Approximate values from a learned model for known or invented materials (not calculations)

[ML-r2SCAN] Tl2TeO(110) [P4/mmm]: work function = 4.38 eV
[ML-r2SCAN] Zr2Si3 [Pmmn], (113) surface: work function = 4.19 eV